formula	method	remark	W<sub>sep</sub> [J/m²]
ZnS(110) (F-43m) covered by BaO<sub>2</sub>(001) (I4/mmm)	ML-r2SCAN+rVV10	this method failed a lab check	0.39